Surrogate-model predictions

surrogate r²SCAN+rVV10 predicts that tetragonal CdGeAs₂(110)/trigonal BaMg₂Bi₂(0001) has a work of separation of 0.75 J/m².
surrogate r²SCAN+rVV10 gives Fm-3m YH2(110) on Pm-3m BaZrO3(110) (remark: this method failed a lab check: work of separation) a work of separation of 1.36 J/m².
surrogate r²SCAN+rVV10 predicts that hexagonal Nb₄AlC₃(0001)/trigonal CaMg₂Sb₂(101̄1) (remark: this method failed a lab check: work of separation) has a work of separation of 1.82 J/m².
surrogate r²SCAN+rVV10 predicts that AuCu3-type TmIn₃(110)/pyrite-type RuTe₂(110) (remark: this method failed a lab check: work of separation) has a work of separation of 1.99 J/m².
surrogate r²SCAN+rVV10 gives rhombohedral Ni₃C(112̄3)/tetragonal CuAlS₂(103) (remark: this method failed a lab check: work of separation) a work of separation of 2.14 J/m².
surrogate r²SCAN+rVV10 gives Pnma Nb2C(201) on Cmcm CaAg(010) a work of separation of 2.06 J/m².
surrogate r²SCAN+rVV10 predicts that tetragonal Si₃Ge(112) [diamond structure (110)]/cubic CdF₂(110) has a work of separation of 2.04 J/m².
surrogate r²SCAN+rVV10 gives spinel MgIn₂S₄(100)/cubic Cs₂PbCl₆(100) a work of separation of 0.24 J/m².
surrogate r²SCAN+rVV10 gives Fm-3m NiO(100) on Pbcn Rh2S3(100) a work of separation of 0.92 J/m².
surrogate r²SCAN+rVV10 predicts that rhombohedral PdCoO₂(011̄2)/proustite Ag₃AsS₃(112̄0) (remark: this method failed a lab check: work of separation) has a work of separation of 1.16 J/m².
surrogate r²SCAN+rVV10 gives pyrite-type PdAs₂(111)/hexagonal CdSe(101̄0) (remark: this method failed a lab check: work of separation) a work of separation of 0.93 J/m².
surrogate r²SCAN+rVV10 predicts that P4/mmm MnPt(110) on P-3m1 Ho2O2Se(0001) (remark: this method failed a lab check: work of separation) has a work of separation of 1.69 J/m².
surrogate r²SCAN+rVV10 gives orthorhombic CoGe₂(110)/tetragonal Cu₂CdSiTe₄(103) (remark: this method failed a lab check: work of separation) a work of separation of 1.51 J/m².
surrogate r²SCAN+rVV10 gives hexagonal PtSb(101̄0)/tetragonal CuInSe₂(101) (remark: this method failed a lab check: work of separation) a work of separation of 0.66 J/m².
surrogate r²SCAN+rVV10 gives cubic ZrC(100)/L12 NbRh₃(100) a work of separation of 3.48 J/m².
surrogate r²SCAN+rVV10 gives P4/nmm WO3(001) on P63mc GaN(10-10) a work of separation of 0.83 J/m².
surrogate r²SCAN+rVV10 gives orthorhombic PtSi(100)/tetragonal MnF₂(101) (remark: this method failed a lab check: work of separation) a work of separation of 0.94 J/m².
surrogate r²SCAN+rVV10 predicts that Pb(001)/IrO₂(100) (remark: this method has passed no lab check, and failed one on pairs that react) has a work of separation of 1.73 J/m².
surrogate r²SCAN+rVV10 gives Ibam V6Si5(011) on P4/mmm PdHg(110) a work of separation of 2.49 J/m².
surrogate r²SCAN+rVV10 predicts that P21/c La2SiO5(010) on Fm-3m Rb2S(111) has a work of separation of 0.66 J/m².
surrogate r²SCAN+rVV10 gives anti-PbCl2-type Cs₂S(101)/antifluorite Li₂O(111) a work of separation of 0.22 J/m².
surrogate r²SCAN+rVV10 gives P42/mnm CoGa3(001) on P-3m1 Zr5Te6(10-11) a work of separation of 1.67 J/m².
surrogate r²SCAN+rVV10 gives F-43m ZrCoBi(110) on Pnma YF3(010) a work of separation of 0.76 J/m².
surrogate r²SCAN+rVV10 gives α-Li₃N(112̄0)/cubic PbS(100) a work of separation of 1.46 J/m².
surrogate r²SCAN+rVV10 gives I4/mmm TiGa3(001) on Pm-3n Nb3Au(100) a work of separation of 3.78 J/m².
surrogate r²SCAN+rVV10 predicts that bcc V(110)/zircon-type HfSiO₄(100) (remark: this method failed a lab check: work of separation) has a work of separation of 1.73 J/m².
surrogate r²SCAN+rVV10 predicts that Fm-3m Pd(100) on I-42d ZnGeAs2(110) (remark: this method failed a lab check: work of separation) has a work of separation of 3.02 J/m².
surrogate r²SCAN+rVV10 predicts that tetragonal Ta₂B(001)/cubic ZnGa₂O₄(100) (remark: this method failed a lab check: work of separation) has a work of separation of 4.26 J/m².
surrogate r²SCAN+rVV10 gives P42/mnm SnO2(110) on R-3m RbDyS2(11-20) a work of separation of 1.07 J/m².
surrogate r²SCAN+rVV10 gives CsCl-type NdCd(100)/trigonal ThCu₂P₂(101̄1) (remark: this method failed a lab check: work of separation) a work of separation of 2.11 J/m².
surrogate r²SCAN+rVV10 gives PbFCl-type BaHCl(001)/tetragonal K₂MgH₄(001) a work of separation of 0.19 J/m².
surrogate r²SCAN+rVV10 predicts that body-centered tetragonal In(101)/rhombohedral AlF₃(0001) (remark: this method failed a lab check: work of separation) has a work of separation of 0.19 J/m².